formula; space group; theory; remark; result
LaZn10Al2; P212121; ML-r²SCAN; -; G 52 GPa
GaAs0.3125Sb0.6875–GaAs0.4375Sb0.5625 heterointerface, coherently strained to (001)-oriented InP; -; ML-HSE06 + SOC; this method failed a lab check; conduction-band edge of GaAs0.4375Sb0.5625 above that of GaAs0.3125Sb0.6875 -0.07 eV
BaGaH5 (barium gallium hydride); P21, #4; ML-r²SCAN; -; conduction-band effective mass 0.75 m0
HfIr3 on InAs(110); -; ML-r²SCAN; -; areal energy density of the interface 0.96 J/m^2